ML estimates for real and hypothetical materials:

GeO bilayer by ML-r²SCAN+rVV10 (remark: this method failed a lab check) → separation work 0.439 J m-2
bilayer Ta2PdV6 by ML-r²SCAN+rVV10 (remark: this method failed a lab check) → separation work 0.413 J m-2
bilayer NiBrSe by ML-r²SCAN+rVV10 (remark: this method failed a lab check) → separation work 0.317 J m-2
Fe2TeSe2 bilayer by ML-r²SCAN+rVV10 (remark: this method failed a lab check) → separation work 0.347 J m-2
bilayer CrAgAs2Se6 by ML-r²SCAN+rVV10 (remark: this method failed a lab check) → separation work 0.298 J m-2
bilayer V2S5 by ML-r²SCAN+rVV10 (remark: this method failed a lab check) → separation work 0.324 J m-2
bilayer MgAsSe3 by ML-r²SCAN+rVV10 (remark: this method failed a lab check) → separation work 0.242 J m-2
GeI2 bilayer by ML-r²SCAN+rVV10 (remark: this method failed a lab check) → separation work 0.202 J m-2
Lu2CI2 bilayer by ML-r²SCAN+rVV10 (remark: this method failed a lab check) → separation work 0.252 J m-2
bilayer Hf5As2S4 by ML-r²SCAN+rVV10 (remark: this method failed a lab check) → separation work 0.393 J m-2
La2PBr2 bilayer by ML-r²SCAN+rVV10 (remark: this method failed a lab check) → separation work 0.203 J m-2
TiTeSe4 bilayer by ML-r²SCAN+rVV10 (remark: this method failed a lab check) → separation work 0.293 J m-2
AcTe2Se bilayer by ML-r²SCAN+rVV10 (remark: this method failed a lab check) → separation work 0.361 J m-2
bilayer Pb3As2Te6 by ML-r²SCAN+rVV10 (remark: this method failed a lab check) → separation work 0.349 J m-2
Lu2GeCl2 bilayer by ML-r²SCAN+rVV10 (remark: this method failed a lab check) → separation work 0.240 J m-2
LiReO2F4 bilayer by ML-r²SCAN+rVV10 (remark: this method failed a lab check) → separation work 0.296 J m-2